Estimates for ideal, clean interfaces

We ran ML-r²SCAN+rVV10 on Im-3m W(110) on I4/mmm Tb2O2Te(101) (remark: this method failed a lab check: work of separation) and found that its work of separation is 1.6 J/m².